{"formula": "NbBO4", "sg": "I41md", "xc": "ML-r²SCAN", "hole density of states mass [m_e]": 1.85}
{"formula": "Ni8ScB15O32", "sg": "P1", "xc": "ML-r2SCAN+U", "hole density of states mass [m_e]": 8.1}
{"formula": "KRb3LiAg3Ge4S8", "sg": "#15", "xc": "ML-r2SCAN+rVV10", "hole density of states mass [m_e]": 3.04}
{"formula": "KLi2TlSnHg2Te5", "sg": "#2", "xc": "ML-r2SCAN+rVV10", "hole density of states mass [m_e]": 1.44}
{"formula": "SrYSn2AuSe6", "sg": "#146", "xc": "ML-r2SCAN+rVV10", "hole density of states mass [m_e]": 1.36}
{"formula": "Ba3Al2Tl8Te18", "sg": "#2", "xc": "ML-r2SCAN+rVV10", "hole density of states mass [m_e]": 1.74}
{"formula": "Mg2MnV3F16", "sg": "#12", "xc": "ML-r2SCAN+U", "hole density of states mass [m_e]": 12.2}
{"formula": "K4GeSe3(NH2)2", "sg": "#14", "xc": "ML-r²SCAN", "hole density of states mass [m_e]": 8.9}
{"formula": "C15H12CdNb4Te4", "sg": "P-1", "xc": "ML-r2SCAN+rVV10", "hole density of states mass [m_e]": 3.84}
{"formula": "Y2W3O12", "sg": "P213", "xc": "ML-r²SCAN", "hole density of states mass [m_e]": 23.3}
{"formula": "Cd4SiSe6", "sg": "#9", "xc": "ML-r²SCAN", "hole density of states mass [m_e]": 1.73}
{"formula": "Ca5TiCd2Mo4O19", "sg": "#14", "xc": "ML-r²SCAN", "hole density of states mass [m_e]": 4.8}
{"formula": "NiI2", "sg": "P63mc", "xc": "ML-r2SCAN+rVV10", "hole density of states mass [m_e]": 3.51}
{"formula": "CrTiAsO6", "sg": "#163", "xc": "ML-r2SCAN+U", "hole density of states mass [m_e]": 8.8}
{"formula": "potassium hexafluoropalladate(IV) (K2PdF6)", "sg": "#2", "xc": "ML-r²SCAN", "hole density of states mass [m_e]": 16.7}
{"formula": "Rb8Ca6Ge3Te2S14", "sg": "#11", "xc": "ML-r2SCAN+rVV10", "hole density of states mass [m_e]": 2.72}